Task: estimate the ML-DD-RSH-CAM result for an O vacancy in hexagonal Al₂O₂Se (P6₃/m) (remark: further charges may be stable).
Answer: (+1/0) defect level above the top of the valence band 2.06 eV

Q: What does ML-DD-RSH-CAM give for a native O interstitial in cubic BaSi₄O₉ (F4̄3m) (remark: further charges may be stable)?
A: The (+1/0) defect level above the top of the valence band is 2.97 eV.

Task: estimate the ML-DD-RSH-CAM result for interstitial Au in LaAuS2 (P21/c) (remark: further charges may be stable).
Answer: (+1/0) defect level above the top of the valence band 2.00 eV

Task: estimate the ML-hybrid DFT (HSE06) result for Zr at the La position in monoclinic LaAgTe₂ (P2/m) (remark: further charges may be stable).
Answer: (+1/0) defect level above the top of the valence band 0.98 eV

Task: estimate the ML-hybrid DFT (HSE06) result for La at the Sr position in tetragonal SrMg₃SiN₄ (I4₁/a) (remark: further charges may be stable).
Answer: (+1/0) defect level above the top of the valence band 3.46 eV

Q: What does ML-hybrid DFT (HSE06) give for Pr at the Sr position in orthorhombic SrZn₂O₃ (Immm) (remark: further charges may be stable; 4f levels left out)?
A: The (+1/0) defect level above the top of the valence band is 3.01 eV.

Q: What does ML-DD-RSH-CAM give for an O vacancy in cubic La₂Zr₂O₇ (Fd3̄m) (remark: further charges may be stable)?
A: The (+1/0) defect level above the top of the valence band is 5.24 eV.

Q: What does ML-hybrid DFT (HSE06) give for interstitial Te in Tl8BaSnTe6 (I4/m) (remark: further charges may be stable)?
A: The (+1/0) defect level above the top of the valence band is 0.20 eV.